P21/m Zn3Mo2O9(001) on Cmc21 Si2N2O(010), fit 3 was studied in ML-r2SCAN+rVV10 (remark: this method failed a lab check), where its ideal work of separation equals 1.9 J/m2. Within ML-r2SCAN+rVV10, Pt (100) deposited on NdBO3 (101) (remark: this method failed a lab check) is found to have an ideal work of separation of 1.1 J/m2. MoB2 (10-11) deposited on NaBr (100) was studied in ML-r2SCAN+rVV10 (remark: this method failed a lab check), where its ideal work of separation equals 0.6 J/m2. Within ML-r2SCAN+rVV10, NaBr (110) deposited on PtF4 (100), fit 3 (remark: this method failed a lab check) is found to have an ideal work of separation of 0.9 J/m2.